# Predictions of a model fitted to DFT for real and hypothetical materials

Calculations on the interface of In0.9375Ga0.0625As0.75P0.25 with MgSe, pseudomorphic on Hg0.3125Mg0.6875S(001) with ML-HSE06+SOC (remark: this method failed a lab check) yield a hole barrier from the first layer into the second of 1.86 eV. Calculations on ZnCoS2 (space group P-4m2, #115) with ML-r2SCAN+rVV10 yield a mean lattice thermal conductivity with one isotope of each element at 300 K by the Boltzmann equation in r2SCAN of 42 W/(m K). With ML-r2SCAN, we obtain for Be2SiS4 (space group I-42m) a mean lattice thermal conductivity with one isotope of each element at 300 K by the Boltzmann equation in r2SCAN of 34 W/(m K). Calculations on α-CdP2(100) grown on Nb3P5(110) (Cmcm) with ML-r2SCAN+rVV10 with HSE06 band edges yield a valence offset (film less substrate) of -0.17 eV. With ML-r2SCAN+rVV10 with HSE06 band edges, we obtain for trigonal SrMg2N2(0001) grown on orthorhombic Ta3N5(110) a valence offset (film less substrate) of 0.07 eV. With ML-HSE06, we obtain for an O-on-As substitution in MgGeAs2 (magnesium germanium arsenide) (space group I-42d, #122) (remark: further charges may be stable) a transition level above valence band (+1/0) of 0.28 eV. Calculations on MgAlAsS (space group P-3m1, #164) with ML-DD-RSH-CAM with spin-orbit coupling yield an estimated band gap of 2.44 eV. With ML-r2SCAN, we obtain for BaPd2Zn3 (space group Cmcm, #63) a shear modulus of 22.8 GPa. Calculations on Np6Sc21BeGe4 (space group P4mm) with ML-r2SCAN yield a plasma frequency of 1.32 eV. With ML-r2SCAN+rVV10, we obtain for Ba3CeBeSe6 (space group R-3c) a hole mass of 2.03 m_e. With ML-r2SCAN+rVV10, we obtain for Y5As4Te (space group I4/m, #87) an estimated band gap of 0.00 eV. Calculations on the a-HfO2/Sc3Ti interface with ML-r2SCAN (remark: a learned potential made the glass; this method failed a lab check) yield an effective work function of 3.37 eV. Calculations on BaLaZnCoO4 (space group P-1, #2) with ML-r2SCAN+U yield a formation energy of -2.41 eV per atom. Calculations on a film of Ru(0001) on Pd-terminated PdCoO2(0001) (delafossite structure) with ML-r2SCAN+rVV10 (remark: this method failed a lab check) yield a work of separation of 5.15 J/m². Calculations on Cd23NiSe24 (space group Cm, #8) with ML-HSE06 yield a formation energy of -0.71 eV per atom. Calculations on the Th7Ge2S6(10-12) surface (space group R32, #155) with ML-r2SCAN yield a surface energy of 0.96 J/m².